{"compound": "YBi2O4Br", "space_group": "No. 123", "method": "ML-DFT-r2SCAN", "slope of E_g versus pressure [meV/GPa]": -33}
{"compound": "intermetallic KMgBi", "space_group": "No. 194", "method": "ML-DFT-r2SCAN", "phonon contribution to the Helmholtz free energy (T = 600 K) [meV per atom]": -222}